Estimated by a model fitted to DFT

Ni (111)–Sr-terminated cubic perovskite-type SrMoO$_{3}$ (001) interface by estimated r2SCAN+rVV10 (remark: this method has passed no lab check, and failed one on pairs that react) → work of separation 1.51 J/m²
Os(0001) on ZnO(11−20) (wurtzite structure) by estimated r2SCAN+rVV10 (remark: this method failed a lab check: a work of adhesion's change between two substrates) → work of separation 1.89 J/m²
V$_{2}$B$_{3}$ (010) (Cmcm) deposited on Cu$_{3}$Au (100) (Pm$\bar{3}$m) by estimated r2SCAN+rVV10 → work of separation 4.1 J/m²
Ta$_{2}$C (01$\bar{1}$1) (P$\bar{3}$m1) deposited on MgAu (110) (Pm$\bar{3}$m) by estimated r2SCAN+rVV10 → work of separation 2.39 J/m²
Pnnm CuSe2(010) on P4/mbm KAlF4(102) by estimated r2SCAN+rVV10 (remark: this method failed a lab check: work of separation) → work of separation 0.23 J/m²
TiGe$_{2}$ (010) (Fddd) deposited on ZnTe (111)B (F$\bar{4}$3m) by estimated r2SCAN+rVV10 (remark: this method failed a lab check: work of separation) → work of separation 0.77 J/m²
TiGa$_{3}$ (101) (I4/mmm) deposited on La (0001) (P6$_{3}$/mmc) by estimated r2SCAN+rVV10 → work of separation 2.75 J/m²
P63/mmc Os(0001) on I4/mmm Na4OI2(001) by estimated r2SCAN+rVV10 (remark: this method failed a lab check: work of separation) → work of separation 0.53 J/m²